Machine-learning estimates, not calculations

crystal & functional & remark & work of separation (WoS) [J/m²] \\
\hline
ZnGa$_{2}$O$_{4}$(111)/Ca$_{2}$SnO$_{4}$(010) interface & estimated r²SCAN+rVV10 & - & 2.68 \\
Ti(10-11)/Ra(110) interface & estimated r²SCAN+rVV10 & - & 1.49 \\
ThN(111)/SrS$_{2}$(001) interface & estimated r²SCAN+rVV10 & this method failed a lab check: work of separation & 3.15 \\
Ru(10-11)/Pt$_{3}$Si(110) interface & estimated r²SCAN+rVV10 & - & 4.55 \\
PdGe(011)/Ta$_{2}$O$_{5}$(100) interface & estimated r²SCAN+rVV10 & this method failed a lab check: work of separation & 0.69 \\
Pm-3m ZrRu(111) on P42/mnm ZnF2(100) & estimated r²SCAN+rVV10 & this method failed a lab check: work of separation & 2.04 \\
P63/mmc CaIn2P2(0001) on I41/a ZrGeO4(001) & estimated r²SCAN+rVV10 & - & 1.11 \\
BaTiSi$_{3}$O$_{9}$(0001)/cubic C(111) interface & estimated r²SCAN+rVV10 & - & 2.6 \\
Ti$_{3}$Al(10-10)/Al(100) interface & estimated r²SCAN+rVV10 & - & 3.54 \\
BaNb$_{4}$O$_{6}$(001)/hexagonal CdSe(10-10) interface & estimated r²SCAN+rVV10 & this method failed a lab check: work of separation & 0.68 \\
Ge(100)/FeGa$_{3}$(001) interface & estimated r²SCAN+rVV10 & - & 2.08 \\
NiAl(110)/VFeSb(110) interface & estimated r²SCAN+rVV10 & this method failed a lab check: work of separation & 3.59 \\
Cmcm CaTi2O4(001) on P42/mnm ZnSb2O6(100) & estimated r²SCAN+rVV10 & this method failed a lab check: work of separation & 3.16 \\
Co$_{2}$MnSi(110)/TaNi$_{2}$(110) interface & estimated r²SCAN+rVV10 & - & 4.43 \\
ScPt(111)/MnIr(110) interface & estimated r²SCAN+rVV10 & - & 3.72 \\
P-3m1 ZrTe2(0001) on P213 RhSi(100) & estimated r²SCAN+rVV10 & - & 0.87 \\
YPt$_{3}$(111)/LaOF(001) interface & estimated r²SCAN+rVV10 & this method failed a lab check: work of separation & 1.12 \\
ScTaO$_{4}$(110)/rhombohedral LaAlO$_{3}$(10-14) interface & estimated r²SCAN+rVV10 & - & 2.23 \\
P63/mmc Zr3Al3C5(0001) on P6322 Ni3N(10-11) & estimated r²SCAN+rVV10 & - & 4.12 \\
Pnma SrTa2O6(100) on Pm-3m PbTiO3(110) & estimated r²SCAN+rVV10 & - & 2.47 \\
CuGaSe$_{2}$(110)/Ba$_{2}$TiO$_{4}$(10-1) interface & estimated r²SCAN+rVV10 & - & 1.11 \\
Pm-3n Mo3Ge(100) on Fm-3m NiSi2(110) & estimated r²SCAN+rVV10 & - & 3.15 \\
MoB$_{2}$(10-14)/RuAl$_{2}$(001) interface & estimated r²SCAN+rVV10 & this method failed a lab check: work of separation & 3.12 \\
Pt(100)/InP(100) interface & estimated r²SCAN+rVV10 & this method failed a lab check: work of separation & 3.83 \\